Learned estimates of DFT results for known or invented materials (not calculations).

ML-r²SCAN+rVV10 shifted to the HSE06 gap predicts that triclinic Te6H6LaNO8S (P-1) has a birefringence at 589 nm of 0.212.

ML-r²SCAN+rVV10 shifted to the HSE06 gap predicts that C10H13ClNb6O3 (P-1) has a birefringence at 589 nm of 0.47.